Estimates for ideal, clean interfaces

According to ML-estimated r2SCAN+rVV10, Rh(001)/MnP-structured NiGe(011) (remark: this method has passed no lab check, and failed one on pairs that react) has an interfacial work of separation of 3.7 J/m^2.
According to ML-estimated r2SCAN+rVV10, Ba2NF(10-14)/SrAs(10-10) has an interfacial work of separation of 1 J/m^2.
According to ML-estimated r2SCAN+rVV10, Cc Cu2GeS3(010) on R-3m NaRhO2(10-14) has an interfacial work of separation of 1.3 J/m^2.
At the ML-estimated r2SCAN+rVV10 level, Pt(001)/orthorhombic perovskite-structured NaTaO3(001) (remark: this method failed a lab check: a work of adhesion's change between two substrates) shows an interfacial work of separation of 1.1 J/m^2.
At the ML-estimated r2SCAN+rVV10 level, P-3m1 Ba3MgNb2O9(10-12) on Pm-3m SrZrO3(110) shows an interfacial work of separation of 2.7 J/m^2.
At the ML-estimated r2SCAN+rVV10 level, MnBi(10-10)/ThRh3(100) shows an interfacial work of separation of 3.4 J/m^2.
At the ML-estimated r2SCAN+rVV10 level, Cu(110)/Ba2TiO4(001) (remark: this method failed a lab check: work of separation) shows an interfacial work of separation of 0.9 J/m^2.
According to ML-estimated r2SCAN+rVV10, LaSb(100)/CaZnF4(001) (remark: this method failed a lab check: work of separation) has an interfacial work of separation of 0.8 J/m^2.
At the ML-estimated r2SCAN+rVV10 level, Pm-3m LaPb3(111) on R-3m NaInSe2(01-12) (remark: this method failed a lab check: work of separation) shows an interfacial work of separation of 0.6 J/m^2.
According to ML-estimated r2SCAN+rVV10, OsP2(010)/Al5C3N(0001) has an interfacial work of separation of 0.9 J/m^2.
According to ML-estimated r2SCAN+rVV10, Sc5Ge3(10-11)/RbYS2(10-14) (remark: this method failed a lab check: work of separation) has an interfacial work of separation of 1 J/m^2.
According to ML-estimated r2SCAN+rVV10, Zr5Ge3(10-10)/ZnAl2O4(110) (remark: this method failed a lab check: work of separation) has an interfacial work of separation of 2.5 J/m^2.
At the ML-estimated r2SCAN+rVV10 level, Fm-3m CoSi2(110) on R-3m NaTmS2(0001) (remark: this method failed a lab check: work of separation) shows an interfacial work of separation of 0.4 J/m^2.
According to ML-estimated r2SCAN+rVV10, YMg(100)/Nb3Ge(111) has an interfacial work of separation of 2.8 J/m^2.
According to ML-estimated r2SCAN+rVV10, PtSi(101)/Pt3Si(10-1) has an interfacial work of separation of 3 J/m^2.
According to ML-estimated r2SCAN+rVV10, Au(100)/Hf(0001) has an interfacial work of separation of 4.4 J/m^2.
According to ML-estimated r2SCAN+rVV10, TiW(111) [bcc (111)]/AuZn(111) has an interfacial work of separation of 4.3 J/m^2.
At the ML-estimated r2SCAN+rVV10 level, Pm-3m SmRh(100) on Pm-3m ScF3(100) (remark: this method failed a lab check: work of separation) shows an interfacial work of separation of 1.2 J/m^2.
At the ML-estimated r2SCAN+rVV10 level, Y3Ge5(010)/Ti2O3(11-20) shows an interfacial work of separation of 1.3 J/m^2.
At the ML-estimated r2SCAN+rVV10 level, Rb2HgO2(001)/La2O2Se(01-11) shows an interfacial work of separation of 0.3 J/m^2.
According to ML-estimated r2SCAN+rVV10, LaCu2(0001)/NdHg(110) has an interfacial work of separation of 2.2 J/m^2.
According to ML-estimated r2SCAN+rVV10, I4/mmm NbPd3(001) on P63/mmc PtSn(10-10) has an interfacial work of separation of 2.7 J/m^2.
According to ML-estimated r2SCAN+rVV10, ScAl3C3(0001)/rhombohedral GeTe(11-20) has an interfacial work of separation of 1.8 J/m^2.
At the ML-estimated r2SCAN+rVV10 level, F-43m LiZnP(110) on Fm-3m GeTe(110) shows an interfacial work of separation of 0.8 J/m^2.
At the ML-estimated r2SCAN+rVV10 level, Ga(010) on TiB(210) (FeB structure) (remark: this method has passed no lab check, and failed one on pairs that react) shows an interfacial work of separation of 2.9 J/m^2.
According to ML-estimated r2SCAN+rVV10, β-Co(110)/Ag3Sn(100) has an interfacial work of separation of 2.7 J/m^2.
At the ML-estimated r2SCAN+rVV10 level, P6/mmm MgB2(0001) on 6H SiC(0001)B (remark: this method failed a lab check: work of separation) shows an interfacial work of separation of 4.2 J/m^2.
According to ML-estimated r2SCAN+rVV10, Ho(10-10)/ScGe2(010) has an interfacial work of separation of 3.2 J/m^2.
At the ML-estimated r2SCAN+rVV10 level, Pnma SrTa2O6(100) on P4/nmm SrTiN2(001) shows an interfacial work of separation of 0.9 J/m^2.
According to ML-estimated r2SCAN+rVV10, LaMg2(100)/InTe(100) has an interfacial work of separation of 2.1 J/m^2.
At the ML-estimated r2SCAN+rVV10 level, YB4(110)/SrSi6N8(010) (remark: this method failed a lab check: work of separation) shows an interfacial work of separation of 2.8 J/m^2.
At the ML-estimated r2SCAN+rVV10 level, K2SnCl6(100)/ZnO2H2(001) shows an interfacial work of separation of 0.4 J/m^2.